Surrogate-model predictions

- beta-Ga2O3, K_i-O_i pair: surrogate HSE06 (remark: shallow levels aren't counted) charge transition level (+2/+1) below the conduction band minimum 3.19 eV
- cubic Y2O3, Lu substituting for Y and the I-on-O substitution on neighbouring sites: ML-estimated HSE06 (remark: shallow levels aren't counted) +1/-1 level relative to the VBM 4.79 eV
- 4H-SiC, Bi on Si's site next to Br on C's site: ML-predicted HSE06 binding energy of the neutral pair 1.77 eV
- w-AlN, S substituting for N directly beside the C_Al substitutional defect: estimated HSE06 (remark: shallow levels aren't counted) position of the +1/0 level above the VBM 3.33 eV
- wurtzite GaN [P63mc], As_N-Zr_Ga complex: ML-estimated HSE06 stabilization energy of the pair in As_N(+1) + Zr_Ga(+1) → As_N–Zr_Ga(+2) -0.52 eV
- 2H-WSe2, complex of potassium substituting for tungsten and rhenium at a tungsten site: surrogate HSE06 (remark: shallow levels aren't counted) thermodynamic charge transition level (0/-1) from the valence band 0.51 eV
- hexagonal La2O3 [P-3m1], single In atom replacing La and As substituting for La on neighbouring sites: surrogate HSE06 complex binding energy for total charge 0 0.28 eV
- C-type Sc2O3, 1NN complex of a single Lu atom replacing Sc with Na on the Sc sublattice: surrogate HSE06 binding energy of the complex formed via Lu_Sc(0) + Na_Sc(-2) → Lu_Sc–Na_Sc(-2) 0.04 eV